Estimates for ideal, clean interfaces

cubic YbIn(110)/TiSi₂(001) (Cmcm) interface / ML-predicted r2SCAN+rVV10 / work of separation (WoS) 1.94 J m-2
cubic SiC₂N₄(100)/cubic BaS(100) interface / ML-predicted r2SCAN+rVV10 / work of separation (WoS) 0.75 J m-2
monoclinic InTaO₄(010)/orthorhombic Na₂PtO₂(011) interface / ML-predicted r2SCAN+rVV10 / work of separation (WoS) 1.23 J m-2
orthorhombic InI(010)/cubic AlAs(110) interface / ML-predicted r2SCAN+rVV10 / work of separation (WoS) 0.35 J m-2
Pm-3n Mo3Si(111) on P63/mmc Ho(0001) / ML-predicted r2SCAN+rVV10 / work of separation (WoS) 3.82 J m-2
tetragonal MgGeAs₂(001)/cubic UO₃(100) interface / ML-predicted r2SCAN+rVV10 / work of separation (WoS) 1.51 J m-2
hexagonal MoN(101̄0)/cubic Co₂FeAl(110) interface / ML-predicted r2SCAN+rVV10 / work of separation (WoS) 3.79 J m-2
cubic NbO(100)/tetragonal Ti₄O₅(100) interface / ML-predicted r2SCAN+rVV10 / work of separation (WoS) 3.19 J m-2
CuAu(101)/AlF₃(011̄2) (rhombohedral trifluoride structure) interface / ML-predicted r2SCAN+rVV10 (remark: this method failed a lab check: a work of adhesion's change between two substrates) / interfacial cleavage energy 0.45 J m-2
tetragonal AgAlSe₂(101)/orthorhombic PbZrO₃(001) interface / ML-predicted r2SCAN+rVV10 / work of separation (WoS) 1.34 J m-2
orthorhombic Ni₃B(010)/tetragonal Mo₅Si₃(110) interface / ML-predicted r2SCAN+rVV10 / work of separation (WoS) 5.23 J m-2
orthorhombic CuSe₂(101)/hexagonal Ti₂AlC(0001) interface / ML-predicted r2SCAN+rVV10 / work of separation (WoS) 4.49 J m-2
Pnma GeS(100) on F-43m ZrCoBi(110) / ML-predicted r2SCAN+rVV10 / work of separation (WoS) 1.27 J m-2
tetragonal TiAlN₂(001) [rock salt (100)]/cubic YSe(100) interface / ML-predicted r2SCAN+rVV10 / work of separation (WoS) 1.03 J m-2
trigonal HfTe₂(0001)/monoclinic Al₂O₃(100) interface / ML-predicted r2SCAN+rVV10 (remark: this method failed a lab check: work of separation) / work of separation (WoS) 0.29 J m-2
W(110) (Pm3̄n)/cubic Li(110) interface / ML-predicted r2SCAN+rVV10 / work of separation (WoS) 2.44 J m-2
monoclinic TiO(001)/orthorhombic HfGe₂(001) interface / ML-predicted r2SCAN+rVV10 / work of separation (WoS) 2.2 J m-2
I4/mcm Ta2Ni(101) on I41/amd CaCrO4(101) / ML-predicted r2SCAN+rVV10 (remark: this method failed a lab check: work of separation) / work of separation (WoS) 3.04 J m-2
trigonal MgBe₂N₂(101̄1)/tetragonal CuBS₂(110) interface / ML-predicted r2SCAN+rVV10 / work of separation (WoS) 0.55 J m-2
cubic CdSe(100)/tetragonal K₂MgH₄(001) interface / ML-predicted r2SCAN+rVV10 / work of separation (WoS) 0.52 J m-2
P4/nmm InBi(102) on Pm-3m TbZn(110) / ML-predicted r2SCAN+rVV10 / work of separation (WoS) 1.61 J m-2
CuZn(110)/MoB(112) (α-MoB structure) interface / ML-predicted r2SCAN+rVV10 (remark: this method has passed no lab check, and failed one on pairs that react) / interfacial cleavage energy 3.32 J m-2
P6/mmm LaZn5(11-21) on P42/mnm GeO2(110) / ML-predicted r2SCAN+rVV10 (remark: this method failed a lab check: work of separation) / work of separation (WoS) 1.64 J m-2
tetragonal Ta₂Si(101)/cubic ScPt(110) interface / ML-predicted r2SCAN+rVV10 / work of separation (WoS) 3.26 J m-2